All values below are estimates from a machine-learned model of what the named method would give, not calculations or measurements. Some random noise has been added.

With estimated r2SCAN, the best-site segregation energy for one Ti atom in an interstitial position at the SiGe(001) face beneath a layer of HfSi (remark: an idealized interface) is about -2.1 eV.
Within the estimated r2SCAN approximation, the interfacial segregation energy for substitutional Al on the Si site at the Si(111) face beneath a layer of Ni3Sb (relaxed from COD 1537947) (remark: an idealized interface) takes the value -1.3 eV.
The table lists the estimated r2SCAN dopant segregation energy for an interface between NiB and Si(110) containing Ge on the Si sublattice (remark: an idealized interface) as -0.1 eV.
At the estimated r2SCAN level, the segregation energy (dopant energy at the best interface site minus that inside the semiconductor) for the Mg-on-Si substitution at the interface of Hf5Sn3 on SiGe(001) (remark: an idealized interface) is -3.4 eV.
In the case of Al substituting for Ge where Ru2Si meets Ge(111) (remark: an idealized interface), the dopant segregation energy from estimated r2SCAN is about -1.4 eV.
Next is one Cl atom in an interstitial position at the boundary between Si(110) and a film of HfGa3 (relaxed from COD 1522705) (remark: an idealized interface), where estimated r2SCAN puts the interfacial segregation energy (energy at the preferred interface site, taking the semiconductor interior as zero) at -4.0 eV.
Going by estimated r2SCAN, the bulk-to-interface transfer energy (dopant energy at the best interface site minus that in the semiconductor) for Sb at a site normally held by Si in the interfacial region of FeCo2Si/Si(110) (remark: an idealized interface) should be -0.85 eV.
This section concerns the Mn_i defect where Ir2Si (Co2Si type) meets Ge(111) (remark: an idealized interface), whose best-site segregation energy in estimated r2SCAN is -2.21 eV.
Modelling an extra F atom between lattice sites at the Sr/SiGe(001) interface (remark: an idealized interface) with estimated r2SCAN, one finds that the dopant segregation energy is -4.12 eV.
The estimated r2SCAN result for the segregation energy per dopant atom of the Cl_i defect at the interface of Si(001) with an overlayer of amorphous AlO1.29N0.14 (remark: an idealized interface; a learned potential made the glass) is -2.5 eV.
Checked the estimated r2SCAN solute segregation energy (energy with the dopant at its preferred interface site less that with it in the semiconductor) for a single Mg atom replacing Si at the buried interface of Hf (hcp)-covered Si(001) (remark: an idealized interface) and got -3.1 eV.
